Estimates for ideal, clean interfaces

Calculations on hexagonal SrAs(101̄0) with an orthorhombic IrSi(101) overlayer with ML-estimated r²SCAN+rVV10 (remark: this method failed a lab check: work of separation) yield a work of separation of 1.9 J/m².
With ML-estimated r²SCAN+rVV10, we obtain for monoclinic Nb₂Se(001) with a cubic Al(100) overlayer a work of separation of 1.3 J/m².
With ML-estimated r²SCAN+rVV10, we obtain for Pm-3m YZn(110) on Pm-3n Nb3Au(100) a work of separation of 3.3 J/m².
Calculations on monoclinic ZnV₂O₆(101̄) with a tetragonal TiSb₂(101) overlayer with ML-estimated r²SCAN+rVV10 (remark: this method failed a lab check: work of separation) yield a work of separation of 1.1 J/m².
With ML-estimated r²SCAN+rVV10, we obtain for cubic Cu₃VS₄(100) with a cubic Ir₂P(100) overlayer (remark: this method failed a lab check: work of separation) a work of separation of 1.7 J/m².
With ML-estimated r²SCAN+rVV10, we obtain for tetragonal YSi₂(101) with a cubic Pt(111) overlayer a work of separation of 4.2 J/m².
With ML-estimated r²SCAN+rVV10, we obtain for cubic BaF₂(110) with a cubic La₂Zr₂O₇(110) overlayer a work of separation of 0.6 J/m².
With ML-estimated r²SCAN+rVV10, we obtain for LaPO₄(010) (monazite structure) covered by Pb(001) (remark: this method failed a lab check: a work of adhesion's change between two substrates) a work of separation of 0.3 J/m².
Calculations on cubic ZrIr₃(110) with a cubic ScPt(110) overlayer with ML-estimated r²SCAN+rVV10 yield a work of separation of 4.3 J/m².
Calculations on MgWO₄(010) (wolframite structure) covered by Ga(010) with ML-estimated r²SCAN+rVV10 (remark: this method failed a lab check: a work of adhesion's change between two substrates) yield a work of separation of 0.3 J/m².
Calculations on tetragonal MgF₂(110) with an orthorhombic Nb₂C(100) overlayer with ML-estimated r²SCAN+rVV10 (remark: this method failed a lab check: work of separation) yield a work of separation of 1 J/m².
Calculations on P213 OsSi(100) on C2/m Zn2V2O7(110) with ML-estimated r²SCAN+rVV10 yield a work of separation of 1.6 J/m².